Q: What does ML-HSE06 + spin-orbit coupling give for the interface of Si1−xGex (x = 0.8125) with Ge1−xSnx (x = 0.03125), coherently strained to (001)-oriented Si0.5Ge0.5 (remark: this method failed a lab check)?
A: The conduction band offset ΔE_c (positive if lower in Si0.1875Ge0.8125) is 0.01 eV.

Q: What does ML-HSE06 + spin-orbit coupling give for the interface of In0.25Al0.0625Ga0.6875Sb with In0.3125Al0.25Ga0.4375As0.3125Sb0.6875, coherently strained to (001)-oriented InAs (remark: this method failed a lab check)?
A: The conduction band offset ΔE_c (positive if lower in In0.25Al0.0625Ga0.6875Sb) is -0.11 eV.

Task: estimate the ML-HSE06 + spin-orbit coupling result for the interface of Ge1−xSnx (x = 0.125) with AlAs, coherently strained to (110)-oriented GaAs (remark: this method failed a lab check).
Answer: conduction band offset ΔE_c (positive if lower in Ge0.875Sn0.125) 0.19 eV

Task: estimate the ML-HSE06 + spin-orbit coupling result for the interface of AlxGa1−xAs (x = 0.6875) with In0.875Al0.125As0.3125P0.6875, coherently strained to (001)-oriented In0.5Al0.5P (remark: this method failed a lab check).
Answer: conduction band offset ΔE_c (positive if lower in Al0.6875Ga0.3125As) -0.43 eV

Q: What does ML-HSE06 + spin-orbit coupling give for In0.375Al0.1875Ga0.4375As/GaAs0.0625Sb0.9375 on In0.0625Ga0.9375As(001) (remark: this method failed a lab check)?
A: The conduction band offset ΔE_c (positive if lower in In0.375Al0.1875Ga0.4375As) is 0.34 eV.

Task: estimate the ML-HSE06 + spin-orbit coupling result for the interface of GaAs with Al0.125Ga0.875As0.9375Sb0.0625, coherently strained to (001)-oriented InP (remark: this method failed a lab check).
Answer: conduction band offset ΔE_c (positive if lower in GaAs) 0.07 eV

Q: What does ML-HSE06 + spin-orbit coupling give for the interface of In0.625Ga0.375As0.25P0.75 with InxGa1−xAs (x = 0.125), coherently strained to (110)-oriented In0.5Al0.5As0.3125P0.6875 (remark: this method failed a lab check)?
A: The conduction band offset ΔE_c (positive if lower in In0.625Ga0.375As0.25P0.75) is -0.16 eV.

Q: What does ML-HSE06 + spin-orbit coupling give for the interface of GaP1−xSbx (x = 0.125) with GaAs1−xPx (x = 0.125), coherently strained to (001)-oriented In0.25Al0.75P (remark: this method failed a lab check)?
A: The conduction band offset ΔE_c (positive if lower in GaP0.875Sb0.125) is -0.05 eV.

Q: What does ML-HSE06 + spin-orbit coupling give for the interface of InxAl1−xN (x = 0.3125) with InSb, coherently strained to (0001)-oriented Al0.25Ga0.75N (remark: this method failed a lab check)?
A: The conduction band offset ΔE_c (positive if lower in In0.3125Al0.6875N) is -0.53 eV.

Q: What does ML-HSE06 + spin-orbit coupling give for InP/Zn0.1875Cd0.8125Se on Cd0.625Mg0.375S(110) (remark: this method failed a lab check)?
A: The conduction band offset ΔE_c (positive if lower in InP) is -0.26 eV.

Task: estimate the ML-HSE06 + spin-orbit coupling result for the interface of GaSb with In0.5625Al0.25Ga0.1875As, coherently strained to (001)-oriented InP (remark: this method failed a lab check).
Answer: conduction band offset ΔE_c (positive if lower in GaSb) -0.66 eV

Q: What does ML-HSE06 + spin-orbit coupling give for the interface of Si0.40625Ge0.53125Sn0.0625 with HgxCd1−xS (x = 0.3125), coherently strained to (001)-oriented Zn0.75Cd0.25Se (remark: this method failed a lab check)?
A: The conduction band offset ΔE_c (positive if lower in Si0.40625Ge0.53125Sn0.0625) is -0.63 eV.

Q: What does ML-HSE06 + spin-orbit coupling give for the interface of HgxCd1−xTe (x = 0.5625) with CdSe1−xTex (x = 0.875), coherently strained to (001)-oriented CdTe (remark: this method failed a lab check)?
A: The conduction band offset ΔE_c (positive if lower in Hg0.5625Cd0.4375Te) is 0.55 eV.

Q: What does ML-HSE06 + spin-orbit coupling give for the interface of CdxZn1−xO (x = 0.125) with AlxGa1−xN (x = 0.3125), coherently strained to (0001)-oriented In0.125Al0.875N (remark: this method failed a lab check)?
A: The conduction band offset ΔE_c (positive if lower in Cd0.125Zn0.875O) is 1.08 eV.

Q: What does ML-HSE06 + spin-orbit coupling give for the interface of InxAl1−xP (x = 0.6875) with Si1−xGex (x = 0.9375), coherently strained to (001)-oriented GaAs (remark: this method failed a lab check)?
A: The conduction band offset ΔE_c (positive if lower in In0.6875Al0.3125P) is -0.28 eV.

Q: What does ML-HSE06 + spin-orbit coupling give for InAs0.9375P0.0625/In0.75Al0.25As on In0.25Al0.75Sb(001) (remark: this method failed a lab check)?
A: The conduction band offset ΔE_c (positive if lower in InAs0.9375P0.0625) is 0.29 eV.